According to ML-DFT-r2SCAN, rhombohedral PtTi3C in R-3c has a reflectance (dip in reflectance) of 43.0 %.
At the ML-DFT-r2SCAN level, BaMg2Zn3 in Cmcm shows a reflectance (dip in reflectance) of 63.1 %.
According to ML-DFT-r2SCAN, tetragonal AgIr2La5 in I4/mcm has a reflectance (dip in reflectance) of 44.0 %.
At the ML-DFT-r2SCAN level, tetragonal Pb5AlAs4 in I4/mmm shows a reflectance (dip in reflectance) of 60.0 %.
At the ML-DFT-r2SCAN level, orthorhombic InRhRu2Yb4 in Cmce shows a reflectance (dip in reflectance) of 47.2 %.
According to ML-DFT-r2SCAN, Nb4V3Ga3Fe12Ni2 in I4/mmm has a reflectance (dip in reflectance) of 52.2 %.
At the ML-DFT-r2SCAN level, orthorhombic Ga5Zn2La in Immm shows a reflectance (dip in reflectance) of 67.8 %.
According to ML-DFT-r2SCAN, Sc3FeGa3Si2 in P-62m has a reflectance (dip in reflectance) of 47.9 %.